According to ML-DFT (r2SCAN), Lu4MgGa7Cu4 [Ibam, No. 72] has a plasma frequency of 3.60 eV. At the ML-DFT (r2SCAN) level, ZrAg2AuAl [Imm2, No. 44] shows a plasma frequency of 4.67 eV. At the ML-DFT (r2SCAN) level, Tm3Cu4Ge4 [Immm, No. 71] shows a plasma frequency of 3.26 eV. At the ML-DFT (r2SCAN) level, La8Cu8Ni2Sn [Pmm2, No. 25] shows a plasma frequency of 2.63 eV. At the ML-DFT (r2SCAN) level, Sr3Ca6Mg2Ga6Sn4 [Imm2, No. 44] shows a plasma frequency of 2.12 eV. At the ML-DFT (r2SCAN) level, Ti5Ca6 [Immm, No. 71] shows a plasma frequency of 1.54 eV. According to ML-DFT (r2SCAN), MgPdGa [Pmma] has a plasma frequency of 5.70 eV. According to ML-DFT (r2SCAN), Mg3Se [I-4, No. 82] has a plasma frequency of 3.13 eV. According to ML-DFT (r2SCAN), YIrB [P-6m2] has a plasma frequency of 5.46 eV. According to ML-DFT (r2SCAN), CoRh2 [I4/mmm, No. 139] has a plasma frequency of 6.57 eV. According to ML-DFT (r2SCAN), Sr4In2O [P2_1/m, No. 11] has a plasma frequency of 1.90 eV. According to ML-r²SCAN+rVV10, NaEuTe2 [R-3m, No. 166] has a plasma frequency of 1.73 eV. At the ML-DFT (r2SCAN) level, CsPd2Sn [Pmmm] shows a plasma frequency of 4.28 eV. According to ML-DFT (r2SCAN), PdCo6Ga [P-6m2, No. 187] has a plasma frequency of 5.07 eV. According to ML-DFT (r2SCAN), Y4Ga8FeRu13 [R-3m, No. 166] has a plasma frequency of 2.83 eV. At the ML-DFT (r2SCAN) level, Ti5Co4Pt [P4/mmm] shows a plasma frequency of 3.56 eV.